crystal  space group  case  method  remark  result
AgBiCl6K  P1  -  ML-r2SCAN+rVV10  -  predicted band gap 0.65 eV
a-Si0.41Y0.3Mg0.29OxNy (N/(N+O) = 0.36)  -  -  ML-r²SCAN  a learned potential made the glass  formation energy -2.50 eV/atom
Bi2STe2  R-3m  substitutional N on the S site  ML-r2SCAN+rVV10 with HSE06 band edges  further charges may be stable  transition level above valence band (0/-1) 0.00 eV
AsGeMgN  I2_12_12_1  vacant As site  ML-r2SCAN with HSE06 band edges  further charges may be stable  transition level above valence band (+1/0) 0.62 eV
interface of Ba0.5Sr0.5HfO3 with CaHfO3 grown on SrHf0.75Ti0.25O3(001)  -  -  an ML model of a dielectric-dependent hybrid+SOC  this method failed a lab check  hole barrier from the first layer into the second -0.06 eV
a-As34Se17Si24Te25  -  -  ML-r²SCAN  a learned potential made the glass  static dielectric constant 11.3
P6_3/mmc Lu(0001)/P-3m1 CaZn2As2(0001) interface  -  -  ML-r2SCAN+rVV10  this method failed a lab check  work of separation 2.32 J/m²
PV2O4F2  Pnma  -  ML-r2SCAN+U  without LO-TO splitting  highest zone-center phonon 1127 cm⁻¹
Ba5Bi2O2  P4/mmm  -  ML-r2SCAN+rVV10  -  mean lattice thermal conductivity with one isotope of each element at 300 K by the Boltzmann equation in r2SCAN 1.10 W/(m K)
Pbca HfO2(001) covered by Fd-3m LaRu2(100)  -  -  ML-r2SCAN+rVV10 with HSE06 band edges  this method failed a lab check  electron barrier 1.54 eV
Cu(001)/Zr-ended SrZrO3(101) interface  -  -  ML-r2SCAN+rVV10 with HSE06 band edges  -  electron barrier 1.90 eV
trisilicon tetranitride (Si3N4)  R3c  native Si interstitial, at the allowed chemical potentials that minimize its formation energy  ML-r2SCAN with HSE06 band edges  further charges may be stable  formation energy with Fermi level in mid gap 5.60 eV
ordered GaAs0.5P0.5  R3m  substitutional Mg on the Ga site  ML-DD-RSH-CAM  further charges may be stable  transition level above valence band (0/-1) 0.02 eV
NbC(100) contact to single-layer SnS2  -  -  ML-r2SCAN+rVV10 with HSE06 band edges  this method failed a lab check  electron barrier 0.14 eV
Cu(111) contact to single-layer α-In2Se3 (octahedral In down)  -  -  ML-r2SCAN+rVV10  -  unrelaxed work of separation 1.25 J/m²
Ba5CuMo3O15  C222_1  -  ML-r2SCAN+U  -  formation energy -2.61 eV per atom